Estimates, from a fitted model

For each compound: ML-estimated band gap [eV]; ML-estimated highest zone-centre phonon frequency [cm⁻¹]; ML-estimated atomic volume [Å^3]
ZnSi0.94Sn0.06As2 1.78 410 22
NbCu3Se0.32S3.68 2.50 435 20
KTmSiSe4 (space group P21) 2.64 419 27
Sm2Tl4Te2O9 2.86 638 18.7
Rb2ZnS2 3.96 322 29
Mn0.9Zn0.1Ga2Se4 2.53 258 25
In8S1.26Te13.74 (space group C2/c) 0.98 257 33
Zn2TeTi0.7Mo0.3O7 3.46 905 12.6
KBaBi 0.48 123 44
Ge0.85Sn0.15C4N2H6S2 3.00 3167 13.1
KSmHfSe4 1.72 233 29
Ca0.469Pb0.201La0.22TiO3 3.25 826 11.8
Tb4Te3S4 1.36 292 27
Zn2Se2.46Te0.54 1.91 231 24
MnSeS (space group Pbca) 1.64 401 20
NiTe4Bi2 0.03 163 29
PtAs1.9P0.1 0.50 330 17.6
Na0.9H0.1Ag3S2 1.44 435 20
NaSnBiS4 1.56 334 25
BaIr4Se8 0.78 248 21
V0.6As1.4O5 2.86 1059 12.8
KEuH3 2.02 973 18.0
KDyO2 5.75 469 16.1
CsNdTl2ZnTe4 1.42 185 35
CsCr(IrO3)2 0.46 754 14.0
Ag2HgGeS4 1.82 401 23
SnH5CCl2.51Br0.49N2 3.22 3022 15.7
Mg0.5Fe0.5SiS3 1.97 604 19.6
ScI3 2.76 248 38
Rb2Mg3O4 5.15 620 14.9
LaAgO2 3.60 573 19.3
CoLi2Sn3Se8 1.03 309 25